Estimated by a model fitted to DFT

crystal, method, remark, result
NiSi(001) [Pnma] covered by IrSi(010) [Pnma], ML-r2SCAN+rVV10, -, interface separation energy 3.3 J/m^2
As2Te3(100) [C2/m] covered by PtTe2(0001) [P-3m1], ML-r2SCAN+rVV10, this method failed a lab check: work of separation, interface separation energy 0.24 J/m^2
Pm-3m MgAg(110) on Imm2 SrSi6N8(010), ML-r2SCAN+rVV10, this method failed a lab check: work of separation, interface separation energy 1.8 J/m^2
Ag(111) on TiC(110) (rock salt structure), ML-r2SCAN+rVV10, "this method has passed no lab check, and failed one on pairs that react", work of interfacial separation per unit area 2.46 J/m^2
BN(0001) [P6_3/mmc] covered by Tb(10-11) [P6_3/mmc], ML-r2SCAN+rVV10, this method failed a lab check: work of separation, interface separation energy 0.62 J/m^2
YSb(100) [Fm-3m] covered by Pd16S7(110) [I-43m], ML-r2SCAN+rVV10, -, interface separation energy 2.01 J/m^2
Li2Te(111) [Fm-3m] covered by Hf5Ge3(10-11) [P6_3/mcm], ML-r2SCAN+rVV10, this method failed a lab check: work of separation, interface separation energy 1.02 J/m^2
ZnS(111)A [F-43m] covered by LaCu2(10-10) [P6/mmm], ML-r2SCAN+rVV10, this method failed a lab check: work of separation, interface separation energy 1.75 J/m^2